Machine-learning estimates, not calculations

4H-SiC (space group P63mc), Bi on Si's site next to vanadium (V, which isn't a vacancy) on Si's site
functional: ML-estimated HSE06
binding energy (positive if they attract) (Fermi level at mid-gap): 0.27 eV

2H-AlN, As–Li defect pair (AsN–LiAl)
functional: surrogate HSE06
binding energy (positive if they attract) (Fermi level at mid-gap): 0.81 eV

hexagonal GaN, C–Cr defect pair (C_Ga–Crᵢ)
functional: estimated HSE06
binding energy (positive if they attract) (Fermi level at mid-gap): 1.21 eV

beta-Ga₂O₃ (space group C2/m), Sc–vacancy defect pair (ScGa–VO)
functional: ML-HSE06
binding energy (positive if they attract) (Fermi level at the conduction band's bottom): -0.17 eV